Ti3CoSi2C (I4mm) by ML-r²SCAN -> absorption of a small sphere in water (400 to 700 nm) 13 μm²/μm³
CaYZn2Al2 (P-3m1, No. 164) by ML-r²SCAN -> absorption of a small sphere in water (400 to 700 nm) 20 μm²/μm³
HfMnCu6 (Fm-3m, No. 225) by ML-r²SCAN -> absorption of a small sphere in water (400 to 700 nm) 15 μm²/μm³
Mg3HfPd4 (P4/mmm, No. 123) by ML-r²SCAN -> absorption of a small sphere in water (400 to 700 nm) 27 μm²/μm³
BaLa5 (P4/mmm, No. 123) by ML-r²SCAN -> absorption of a small sphere in water (400 to 700 nm) 18 μm²/μm³
ScSnAl6 (Cmmm, No. 65) by ML-r²SCAN -> absorption of a small sphere in water (400 to 700 nm) 7.0 μm²/μm³
La3Y3In2Ga12Pd12 (Pm, No. 6) by ML-r²SCAN -> absorption of a small sphere in water (400 to 700 nm) 21 μm²/μm³
BaZr2C (P63/mmc, No. 194) by ML-r²SCAN -> absorption of a small sphere in water (400 to 700 nm) 21 μm²/μm³
BaCo2GeP (I4mm, No. 107) by ML-r²SCAN -> absorption of a small sphere in water (400 to 700 nm) 20 μm²/μm³
Y4Pt2Au (R-3m, No. 166) by ML-r²SCAN -> absorption of a small sphere in water (400 to 700 nm) 32 μm²/μm³
Ir3Si5 (P-4n2) by ML-r²SCAN -> absorption of a small sphere in water (400 to 700 nm) 8.2 μm²/μm³
La4GeC2O (P-6m2, No. 187) by ML-r²SCAN -> absorption of a small sphere in water (400 to 700 nm) 17 μm²/μm³
La2NiPd (P21/m) by ML-r²SCAN -> absorption of a small sphere in water (400 to 700 nm) 17 μm²/μm³
Hf5Mn2Ni3Ag6Te4 (P63/mmc, No. 194) by ML-r²SCAN -> absorption of a small sphere in water (400 to 700 nm) 13 μm²/μm³
BaAg11Li (P-3, No. 147) by ML-r²SCAN -> absorption of a small sphere in water (400 to 700 nm) 35 μm²/μm³
Y3Sc2In3 (Immm, No. 71) by ML-r²SCAN -> absorption of a small sphere in water (400 to 700 nm) 16 μm²/μm³